Machine-learning estimates

When the (0001) face of trigonal Zr₂SiTe₂ (P3̄c1) is calculated with ML-r²SCAN+D4, the work function Φ is 5.26 eV. We ran ML-HSE06 on a learned potential's paths on Bᵢ diffusion in trigonal K₃Nb₃O₆(BO₃)₂ (P31m) (ion charge: -1, path: the easiest) and found that its barrier height for migration is 1.40 eV. We ran ML-r²SCAN with HSE06's shift on a-Hf₀.₅₇Si₀.₃₈Ge₀.₀₅Ox (remark: a learned potential made the glass; this method failed a lab check) and found that its estimated E_Tauc is 5.81 eV. We ran ML-r²SCAN+U on Ti2RuO (P4/mmm) and found that its ΔHf is -1.61 eV/atom. When triclinic Li₄CrW₂MoO₁₂ (P1) is calculated with ML-r²SCAN+U, the electron effective mass is 1.39 m0. When a-Zn₀.₅₂Al₀.₁₉W₀.₁₆Sn₀.₁₃O₁.₅₄ is calculated with ML-r²SCAN+rVV10 (remark: a learned potential made the glass), the energy of formation is -2.07 eV/atom. We ran ML-DFT (r2SCAN) on K2Ta4O11 (R-3c) (remark: without LO-TO splitting) and found that its highest optical phonon frequency at Γ is 918 cm⁻¹. We ran ML-r²SCAN+rVV10 with HSE06 band edges on the Pd (100)–ML Sb₂Te₃ interface (remark: this method failed a lab check) and found that its Schottky barrier Φn is 0.03 eV. We ran ML-hybrid DFT (HSE06) on an In substitutional on Cd in rhombohedral ordered Hg₀.₅Cd₀.₅O (R3̄m) (remark: further charges may be stable) and found that its donor level (+/0) above Ev is 1.82 eV. We ran ML-r²SCAN+rVV10 with HSE06 band edges on the orthorhombic TiSi (001)/orthorhombic CuSbS₂ (100) interface (remark: this method failed a lab check) and found that its Schottky barrier Φn is 0.71 eV. When an interstitial H atom in orthorhombic Ta₂Pt₃Se₈ (Pbam) (under the most favorable growth conditions for the defect) is calculated with ML-r²SCAN with HSE06 band edges (remark: further charges may be stable), the formation energy ΔEf with the Fermi level at the center of the bandgap is 1.12 eV. When tetragonal lithium yttrium fluoride (I4₁/amd) is calculated with ML-DFT (r2SCAN), the high-frequency dielectric constant ε∞ is 2.18. We ran an ML model of a learned potential on a-Se₀.₅₄Sb₀.₃₂Si₀.₁₄ and found that its volumetric mass density is 4.47 g/cm^3. When a dilute Cu dopant in hexagonal ruthenium metal (P6₃/mmc) is calculated with ML-DFT (r2SCAN), the dissolution energy from the elemental solute is 0.90 eV. We ran ML-r²SCAN+rVV10 on orthorhombic Hf₃AlN (021) on top of cubic InP (100), lattice match 2 (remark: this method failed a lab check) and found that its ideal work of separation (W_sep) is 3.05 J m-2. We ran ML-r²SCAN+U+rVV10 on monoclinic K₂Co(AuO₃)₂·4H₂O (P2₁/c) and found that its bulk modulus K is 40.2 GPa. We ran ML-r²SCAN+rVV10 with HSE06 band edges on the β′-TaRu (101)/orthorhombic BaCO₃ (101) interface (remark: this method failed a lab check) and found that its Schottky barrier Φn is 1.96 eV. When CsCaNi4P4 (P4/mmm) is calculated with ML-DFT (r2SCAN), the shear modulus μ is 35.0 GPa. When monoclinic CuCdSi₃As₅ (P2₁) is calculated with ML-r²SCAN and r²SCAN+rVV10, the high-frequency dielectric constant ε∞ is 13.1. We ran ML-r²SCAN+U and HSE06 on trigonal manganese sulphate (P3) and found that its εs is 7.6. When a-La₀.₃₇Ga₀.₃₅Ta₀.₂₈O₁.₇₈ is calculated with ML-r²SCAN with HSE06's shift (remark: a learned potential made the glass; this method failed a lab check), the estimated E_Tauc is 5.06 eV. We ran ML-r²SCAN with HSE06's shift on amorphous Si91Sr7Ge2 oxide (remark: a learned potential made the glass; this method failed a lab check) and found that its estimated E_Tauc is 6.77 eV. When the (0001) face of trigonal Y₃Rh₂Ga (P3̄m1) is calculated with ML-RPBE, the oxygen adsorption energy calculated with the RPBE functional is -2.02 eV. When S on B's site in B5As3S3 (Pmm2) is calculated with ML-DD-RSH-CAM (remark: further charges may be stable), the donor level (+/0) above Ev is 0.57 eV.